Predictions of a model fitted to DFT for possibly hypothetical materials (not simulated directly)

monoclinic Ge1 In1 Se3 (space group C2/m, no. 12)
functional: ML-r2SCAN+rVV10
remark: without LO-TO splitting
highest-frequency Γ mode without LO–TO splitting: 287 cm-1

monoclinic F9 H1 Hg1 Na4 (space group Cm, no. 8), N dopant on a Hg site, at the allowed chemical potentials that minimize its formation energy
functional: ML-r2SCAN with HSE06 band edges
remark: further charges may be stable
formation energy with the Fermi level at midgap: 2.62 eV

orthorhombic Ba1 Pd2 Sn1(110) (space group Pnma, no. 62)
functional: ML-DFT-r2SCAN
surface energy σ: 0.74 J/m²

orthorhombic K1 Ni10 O34 Pu3 Rb14 (space group Pnma, no. 62)
functional: ML-DFT-HSE06
predicted band gap: 2.26 eV

Ga3Y on amorphous ZrO2 with 4.5 O/nm² between them
functional: ML-DFT-r2SCAN
remark: a learned potential made the glass
unrelaxed interfacial separation energy per unit area: 3.27 J/m²

triclinic Ag1 Cd2 Hg1 S4 Sc1 Te1 (space group P1, no. 1), neutral Ag vacancy, silver-rich environment
functional: ML-r2SCAN+rVV10
ΔE_f: 1.05 eV

1L-α-In2Se3 (octahedral In down)/Hf (0001) interface
functional: ML-r2SCAN+rVV10 with HSE06 band edges
remark: this method failed a lab check
φ_Bn: 0.40 eV

orthorhombic Pt1 Rh5 Ti2 (space group Pbam, no. 55)
functional: ML-DFT-r2SCAN
predicted band gap: 0.00 eV

orthorhombic Fe1 Li2 Pt1 Zn4 (space group Cmcm, no. 63)
functional: ML-DFT-r2SCAN
r2SCAN plasma frequency: 3.80 eV

tetragonal Cr1 N2 Na1 (space group I-42d, no. 122)
functional: ML-DFT-r2SCAN
remark: without LO-TO splitting
highest-frequency Γ mode without LO–TO splitting: 908 cm-1

monoclinic Ga2 Pt1 S6 Si1 (space group Cc, no. 9)
functional: ML-r2SCAN+rVV10
CBM effective mass: 1.20 m₀

Si–Ti–O–N glass (29.6 at.% Si, 6.1 at.% Ti, 50.2 at.% O and 14.1 at.% N)
functional: ML-DFT-r2SCAN
remark: a learned potential made the glass
formation energy E_f: -2.45 eV per atom